1. KAuCd3 (I4mm), neutral vacancy on the Cd sublattice, Cd-rich: ML-r²SCAN E_form 0.61 eV
2. Sr3V2O8 (R-3m), neutral V vacancy, V-rich: ML-r²SCAN E_form 13.08 eV
3. YPO3 (Pnma), neutral vacancy on the O sublattice, O-rich: ML-r2SCAN+U E_form 5.14 eV
4. BaMg2Pt2 (I4/mmm), neutral vacancy on the Mg sublattice, Mg-rich: ML-PBEsol E_form 1.83 eV
5. ZnY4P3 (P63/mmc), neutral Zn vacancy, Zn-rich: ML-r²SCAN E_form 0.94 eV
6. Sr4P2O9 (P21), neutral vacancy on the Sr sublattice, Sr-rich: ML-r²SCAN E_form 9.33 eV
7. Pd2Al3 (P-3m1), neutral vacancy on the Pd sublattice, Pd-rich: ML-r²SCAN E_form 2.74 eV
8. CsY2CuTe2Se2 (P3m1), neutral Te vacancy, Te-rich: ML-r2SCAN+rVV10 E_form 3.44 eV
9. La2InTe (Cmcm), neutral vacancy on the La sublattice, La-rich: ML-r²SCAN E_form 2.38 eV
10. La16Al13Cr3Fe9 (Fm-3m), neutral vacancy on the Cr sublattice, Cr-rich: ML-r²SCAN E_form 0.58 eV
11. LuAgTe2 (P3m1), neutral Ag vacancy, Ag-rich: ML-r2SCAN+rVV10 E_form 0.17 eV
12. CaSn2RuO6 (I-42m), neutral vacancy on the O sublattice, O-rich: ML-r²SCAN E_form 3.72 eV